Learned estimates of DFT results

formula	functional	remark	Young's modulus [GPa]
non-crystalline Fe59Co29Nb12	ML-r2SCAN meta-GGA	a learned potential made the glass; the modulus is about 15% above a fully relaxed glass's	152
non-crystalline Co53Ta34P13	ML-r2SCAN meta-GGA	a learned potential made the glass; the modulus is about 15% above a fully relaxed glass's	183
non-crystalline Ni54Pt46	ML-r2SCAN meta-GGA	a learned potential made the glass; the modulus is about 15% above a fully relaxed glass's	123
As33Sb31Se36 glass	ML-r²SCAN+rVV10	a learned potential made the glass	22.5
Sn16Te8Se62S14 glass	ML-r²SCAN+rVV10	a learned potential made the glass	16.0
(SnO2)0.827(ZnO)0.153(Ta2O5)0.02 glass	ML-r²SCAN+rVV10	a learned potential made the glass	124
amorphous Ta81Te19 oxide	ML-r²SCAN+rVV10	a learned potential made the glass	82
57.6Ta2O5·40ZnO·2.4Nb2O5 glass	ML-r²SCAN+rVV10	a learned potential made the glass	92
32.6In2O3·18.9Al2O3·27.3SiO2·21.2SnO2 glass	ML-r²SCAN+rVV10	a learned potential made the glass	109
amorphous Al47B19Y19Zr15 oxide	ML-r²SCAN+rVV10	a learned potential made the glass	119
57SiO2·43SrO glass	ML-r²SCAN+rVV10	a learned potential made the glass	63
Ge6Te16Se78 glass	ML-r²SCAN+rVV10	a learned potential made the glass	13.5
amorphous Fe80Zr12B8	ML-r2SCAN meta-GGA	a learned potential made the glass; the modulus is about 15% above a fully relaxed glass's	131
(SnO2)0.943(Ga2O3)0.036(ZnO)0.021 glass	ML-r²SCAN+rVV10	a learned potential made the glass	128
74.2TiO2·25.8Bi2O3 glass	ML-r²SCAN+rVV10	a learned potential made the glass	84
27.9B2O3·27.1Al2O3·45ZrO2 glass	ML-r²SCAN+rVV10	a learned potential made the glass	108
amorphous Sn46Ge27W27 oxide	ML-r²SCAN+rVV10	a learned potential made the glass	70
Ca35N36H29 glass (2.117 g/cm3)	ML-r²SCAN+rVV10	a learned potential made the glass	70
Nb0.87Al0.09Si0.04O0.956N0.956 glass	ML-r²SCAN+rVV10	a learned potential made the glass	130
In23Se77 glass	ML-r²SCAN+rVV10	a learned potential made the glass	22.6
Si0.89Al0.11O1.228N0.478 glass	ML-r²SCAN+rVV10	a learned potential made the glass	119
Zr34Si15B29P22 glass	ML-r2SCAN meta-GGA	a learned potential made the glass; the modulus is about 15% above a fully relaxed glass's	149
(Ga2O3)0.69(In2O3)0.21(B2O3)0.1 glass	ML-r²SCAN+rVV10	a learned potential made the glass	109
C85H15 glass (at.%, 2.719 g/cm3)	ML-r²SCAN+rVV10	a learned potential made the glass	514